| compound | space group | method | result |
|---|---|---|---|
| triclinic Ti2GeO2 | P1, no. 1 | ML-r2SCAN | permittivity at 633 nm (ε1) 4.7 |
| orthorhombic InZn3Sr2 | Fmmm, no. 69 | ML-r2SCAN | interband ε2 (0.75 eV) 37.8 |